Machine-learning estimates, not calculations

monoclinic HfO2 (P21/c), nearest-neighbor pair of a H_i interstitial and a chromium atom at an interstitial site; ML-HSE06 (remark: shallow levels aren't counted); 0/-1 thermodynamic level (from VBM) 4.29 eV